Machine-learning estimates for possibly hypothetical materials (not first-principles results):

With ML-r²SCAN, we obtain for the (112) surface of Ga4In4OSSe10 (I-4m2) a surface energy of 0.37 J/m².

With ML-r²SCAN+U+rVV10, we obtain for the (10-10) surface of CuMgTiNbO6 (R-3) a surface energy of 1.06 J/m².